Calculated results with some random noise added

approximate HSE06 gives one Co atom in an interstitial position adjacent to Ge at a site normally held by Si in diamond cubic Si (Fd-3m) (remark: at or just beyond a band edge in HSE06) an energy of the +1/0 transition below the conduction band bottom of -0.01 eV.

approximate HSE06 gives Ca on Ga's site next to In on Ga's site in beta-Ga2O3 a 0/-1 transition level relative to the CBM (downward) of 3.15 eV.

approximate HSE06 gives a complex of one H atom in an interstitial position and the H interstitial at nearest-neighbour separation in sphalerite ZnSe a CBM-referenced depth of ε(+2/0) of 2.37 eV.

approximate HSE06 gives the Ga_Zn-N_O complex in wurtzite ZnO a distance of the +1/0 level below the conduction band of 1.68 eV.

approximate HSE06 gives a complex of an Al_Hf substitution and substitutional Ti on the Hf sublattice in Hf0.5Zr0.5O2 in hafnia's polar orthorhombic form, with Hf and Zr in alternate (001) planes (remark: Al_Hf–Ti_Hf(+1) can rearrange into a lower defect; Al_Hf–Ti_Hf can rearrange into a lower defect; the host may rearrange around Al_Hf–Ti_Hf(+1)) a +1/0 level below the conduction band minimum of 4.41 eV.

approximate HSE06 gives a complex of C on the Si site and a H atom at an interstitial site in β-Si3N4 (P63/m) a depth of the +1/-1 level below the CBM of 2.68 eV.

approximate HSE06 predicts that a Mg_Hf substitution next to a Sn_Hf substitution in monoclinic HfO2 (P21/c) has a -2/-4 thermodynamic level below the CBM of 1.07 eV.

approximate HSE06 predicts that Hf on the Y site in C-type Y2O3 has a E_C − ε(+1/0) of 0.47 eV.

approximate HSE06 gives Mg on Si's site next to P on C's site in 4H-SiC a +2/+1 thermodynamic level below the CBM of 3.23 eV.

approximate HSE06 gives Hf on Al's site next to Hf on Al's site in rhombohedral perovskite LaAlO3 (remark: the host may rearrange around Hf_Al–Hf_Al(0); the host may rearrange around Hf_Al–Hf_Al(-1); at or just beyond a band edge in HSE06) a 0/-1 thermodynamic level below the CBM of 0.03 eV.

approximate HSE06 gives interstitial F in α-quartz SiO2 (remark: F_i(+1) can rearrange into a lower defect; F_i can rearrange into a lower defect) a ε(+1/0) measured down from the conduction band edge of 6.76 eV.

approximate HSE06 predicts that Ca occupying one Ga site as a nearest neighbour of a single As atom replacing N in wurtzite GaN (P63mc) (remark: As_N–Ca_Ga can rearrange into a lower defect) has an energy of the 0/-1 transition below the conduction band bottom of 2.2 eV.

approximate HSE06 predicts that Be on B's site next to a vacancy of B in cubic BAs (F-43m) has a depth of the 0/-1 level below the CBM of 1.28 eV.